Machine-learning estimates for possibly hypothetical materials (not simulated directly).

With ML-HSE, we obtain for an As-on-Ge substitution in GeTe2 (P21/c, No. 14) (remark: further charges may be stable) an acceptor ionization energy (0/−) of 0.71 eV. With ML-r²SCAN+rVV10 with HSE06 band edges, we obtain for N on Te's site in Zn2TeSe (P-4m2) (remark: further charges may be stable) an acceptor ionization energy (0/−) of 0.04 eV. With ML-HSE, we obtain for a Rh-on-Ta substitution in Ta2O5 (C2/c, No. 15) (remark: further charges may be stable) an acceptor ionization energy (0/−) of 1.32 eV. Calculations on N on Te's site in BiGaAl2Te4 (I-4) with ML-r²SCAN+rVV10 with HSE06 band edges (remark: further charges may be stable) yield an acceptor ionization energy (0/−) of 0.05 eV. Calculations on Pd on Mg's site in MgPdSi2O6 (Cmmm) with ML-HSE (remark: further charges may be stable) yield an acceptor ionization energy (0/−) of 2.85 eV. With ML-HSE, we obtain for the P vacancy in CuPS (Pnma, No. 62) (remark: further charges may be stable) an acceptor ionization energy (0/−) of 0.40 eV. With ML-DD-RSH-CAM, we obtain for a native S interstitial in TlScSiS4 (P21, No. 4) (remark: further charges may be stable) an acceptor ionization energy (0/−) of 2.22 eV. Calculations on a N-on-Se substitution in Ga2GeSe (I-42d, No. 122) with ML-HSE (remark: further charges may be stable) yield an acceptor ionization energy (0/−) of 0.01 eV. With ML-DD-RSH-CAM, we obtain for a Sr antisite on the B site in SrB2O4 (Pnma, No. 62) (remark: further charges may be stable) an acceptor ionization energy (0/−) of 3.61 eV. Calculations on an In-on-As substitution in chalcopyrite MgGeAs2 with ML-r²SCAN+rVV10 with HSE06 band edges (remark: further charges may be stable) yield an acceptor ionization energy (0/−) of 0.95 eV. With ML-r²SCAN with HSE06 band edges, we obtain for a N-on-P substitution in ordered ZnGe0.5Si0.5P2 (I-4, No. 82) (remark: further charges may be stable) an acceptor ionization energy (0/−) of 1.74 eV. With ML-r²SCAN+rVV10 with HSE06 band edges, we obtain for O on Mo's site in Mo7WSe8O8 (R3m) (remark: further charges may be stable) an acceptor ionization energy (0/−) of 0.86 eV. Calculations on a Sn antisite on the Nb site in pyrochlore Sn2Nb2O7 with ML-r²SCAN with HSE06 band edges (remark: further charges may be stable) yield an acceptor ionization energy (0/−) of 0.38 eV. Calculations on the Mn vacancy in CoMnSe2 (P-4m2, No. 115) with ML-HSE (remark: further charges may be stable) yield an acceptor ionization energy (0/−) of 0.66 eV. With ML-r²SCAN with HSE06 band edges, we obtain for Pr on Ba's site in BaSi7P10 (Pc) (remark: further charges may be stable; 4f levels left out) an acceptor ionization energy (0/−) of 1.54 eV. Calculations on a Li-on-Cd substitution in CdAl2S4 (I-42m, No. 121) with ML-r²SCAN with HSE06 band edges (remark: further charges may be stable) yield an acceptor ionization energy (0/−) of 0.97 eV.